Surrogate-model predictions

Ti2AlC(0001) covered by Nb4O5(101)
functional: ML-predicted r2SCAN+rVV10
interfacial work of separation: 3.37 J m-2

InSe(0001) [P6_3/mmc] covered by CaZn2P2(0001)
functional: ML-predicted r2SCAN+rVV10
interfacial work of separation: 0.45 J m-2

Pt5Se4(001) covered by PtSn(10-10)
functional: ML-predicted r2SCAN+rVV10
interfacial work of separation: 1.23 J m-2

Ce(001) coating on Na2O(111)
functional: ML-predicted r2SCAN+rVV10
remark: this method failed a lab check: a work of adhesion's change between two substrates
interfacial work of separation: 0.88 J m-2

MgS(100) covered by GaGeTe(0001)
functional: ML-predicted r2SCAN+rVV10
interfacial work of separation: 0.29 J m-2

Na(100) covered by NbAs(103)
functional: ML-predicted r2SCAN+rVV10
interfacial work of separation: 1.11 J m-2

AlInP2(100) [zincblende (110)] covered by MgTe2(110)
functional: ML-predicted r2SCAN+rVV10
interfacial work of separation: 0.75 J m-2

ScPd3(111) covered by FeNi3(111)
functional: ML-predicted r2SCAN+rVV10
interfacial work of separation: 3.62 J m-2

I4/mmm Gd2BiO2(101) on R-3c IrF3(01-12)
functional: ML-predicted r2SCAN+rVV10
remark: this method failed a lab check: work of separation
interfacial work of separation: 2.72 J m-2

Ag3AsS3(11-20) covered by TaS2(0001)
functional: ML-predicted r2SCAN+rVV10
remark: this method failed a lab check: work of separation
interfacial work of separation: 0.42 J m-2

ScPt3(100) covered by ThRh3(100)
functional: ML-predicted r2SCAN+rVV10
interfacial work of separation: 5.41 J m-2

P6322 BaAl2O4(0001) on R-3c Ga2O3(0001)
functional: ML-predicted r2SCAN+rVV10
interfacial work of separation: 3.48 J m-2

Co2Si(001) covered by Pd(100)
functional: ML-predicted r2SCAN+rVV10
interfacial work of separation: 4.05 J m-2

CuInSe2(110) covered by Al(100)
functional: ML-predicted r2SCAN+rVV10
remark: this method failed a lab check: work of separation
interfacial work of separation: 0.85 J m-2

Fm-3m HoAs(100) on Fm-3m YSe(100)
functional: ML-predicted r2SCAN+rVV10
interfacial work of separation: 1.6 J m-2

AgLaOS(001) covered by IrO2(110)
functional: ML-predicted r2SCAN+rVV10
remark: this method failed a lab check: work of separation
interfacial work of separation: 1.16 J m-2

C2/m NiPS3(001) on P63/mmc MgMoN2(0001)
functional: ML-predicted r2SCAN+rVV10
interfacial work of separation: 1.21 J m-2

R-3m MoB2(10-11) on Cmcm YSi(001)
functional: ML-predicted r2SCAN+rVV10
interfacial work of separation: 2.65 J m-2

Sc(0001) coating on LaAlO3(11−20)
functional: ML-predicted r2SCAN+rVV10
remark: this method failed a lab check: a work of adhesion's change between two substrates
interfacial work of separation: 2.49 J m-2

P-3m1 TiSe2(0001) on Fddd TiGe2(111)
functional: ML-predicted r2SCAN+rVV10
interfacial work of separation: 0.5 J m-2

Pd2B(101) covered by TiAl3(112)
functional: ML-predicted r2SCAN+rVV10
interfacial work of separation: 3.58 J m-2

ZrCoBi(110) covered by CuGaSe2(110)
functional: ML-predicted r2SCAN+rVV10
interfacial work of separation: 1.35 J m-2

P6/mmm YSi2(11-20) on Pm-3m ScAl3(100)
functional: ML-predicted r2SCAN+rVV10
interfacial work of separation: 1.7 J m-2

Sr2ZnN2(001) covered by Ni(100)
functional: ML-predicted r2SCAN+rVV10
remark: this method failed a lab check: work of separation
interfacial work of separation: 1.16 J m-2

CuZn(110) coating on LaOCl(001)
functional: ML-predicted r2SCAN+rVV10
remark: this method failed a lab check: a work of adhesion's change between two substrates
interfacial work of separation: 0.4 J m-2

TaRu(110) covered by PtSi(011)
functional: ML-predicted r2SCAN+rVV10
interfacial work of separation: 3.77 J m-2

P6/mmm MgB2(10-10) on P21212 As2SO6(001)
functional: ML-predicted r2SCAN+rVV10
remark: this method failed a lab check: work of separation
interfacial work of separation: 1.06 J m-2

Ru2B3(10-11) covered by Cs(100)
functional: ML-predicted r2SCAN+rVV10
interfacial work of separation: 1.19 J m-2

ZrMo2(110) covered by Ta2GaC(0001)
functional: ML-predicted r2SCAN+rVV10
interfacial work of separation: 4.65 J m-2

Ca5P3O12F(11-20) covered by TaP(001)
functional: ML-predicted r2SCAN+rVV10
remark: this method failed a lab check: work of separation
interfacial work of separation: 1.48 J m-2

SrMg2Sb2(0001) covered by Ni2B(110)
functional: ML-predicted r2SCAN+rVV10
remark: this method failed a lab check: work of separation
interfacial work of separation: 2.46 J m-2

monoclinic MoO2(010) covered by Pt3Ge(101)
functional: ML-predicted r2SCAN+rVV10
interfacial work of separation: 1.62 J m-2